Estimates, from a fitted model

For each compound: ML-estimated energy gap [electron volts]; ML-estimated bulk modulus [GPa]; ML-estimated formation enthalpy [eV atom⁻¹]; ML-estimated thermal conductivity [W/(m K)]
Ga6.94Al0.06Te10 | 1.13, 31, -0.58, 1.69
Al0.9Ga0.1As (F-43m) | 2.23, 74, -0.57, 22.6
DyN5Na4O8 | 3.26, 32, -1.09, 1.43
S4Se4TiY4 | 0.41, 65, -2.00, 0.97
Ca11Rb2S2Se16Sn3 | 2.22, 34, -1.69, 0.68
AlKS6Sn2 | 2.67, 24, -0.94, 1.12
Sc3P0.9As0.1O7 | 5.73, 160, -3.51, 4.24
Ba3O12Ti4Y | 3.34, 140, -3.50, 2.09
CsCuSb0.4Te0.6 | 1.33, 24, -0.55, 1.16
GdScSe3 | 1.24, 69, -2.00, 1.20
Mo0.94Ir0.06O5P | 2.03, 47, -2.17, 5.4
Na3Al0.94Ga0.06S3 | 3.82, 30, -1.43, 1.50
Na0.75Ag0.25InSe2 | 1.99, 31, -0.81, 0.81
Mg3Se9Ta2 | 1.23, 40, -1.02, 1.19
Cd9Hg2SeTe10 | 0.84, 41, -0.45, 0.97
LiZn0.95Sc0.05As | 1.40, 57, -0.63, 4.14